Estimated by a model fitted to DFT

| Formula | Method | Remark | Work of separation [J/m²] |
|---|---|---|---|
| P21/c molybdenum dioxide (010)/P42/mnm titanium dioxide (101) stack | ML-predicted r²SCAN+rVV10 | this method failed a lab check: work of separation | 0.8 |
| I4/mmm TaNi2(112) on Pm-3m KMgF3(100) | ML-predicted r²SCAN+rVV10 | this method failed a lab check: work of separation | 1 |